Formula & Symmetry & Functional & Band center of the strongest IR absorption [1/cm] \\
\hline
C2H6OS & P21/c & ML-r2SCAN+rVV10 and HSE06 & 1854 \\
TbYGaAuO$_5$ & #4 & ML-r2SCAN+U & 341 \\
Cr3BeKPO8 & P-1, triclinic & ML-DFT-r2SCAN & 938 \\
Ag$_3$NbSe$_4$ & #134 & ML-r2SCAN+rVV10 and r2SCAN & 291 \\
KLiGeF$_6$ & #57 & ML-DFT-r2SCAN & 567 \\
YBiO$_3$ & #148 & ML-DFT-r2SCAN & 273 \\
TaIrSe$_4$ & #8 & ML-r2SCAN+rVV10 and r2SCAN & 178 \\
Pb$_3$Ca$_3$(TeO$_6$)(SiO$_4$)$_2$ & #150 & ML-DFT-r2SCAN & 890 \\
Al$_4$GeO$_8$ & #12 & ML-DFT-r2SCAN & 578 \\
Cs8SrAu3Br3Cl4 & P1 & ML-r2SCAN+rVV10 and HSE06 & 140 \\
Mg$_{16}$Ti$_7$GeO$_{32}$ & #5 & ML-DFT-r2SCAN & 415 \\
LiZnO$_2$ & #31 & ML-DFT-r2SCAN & 423 \\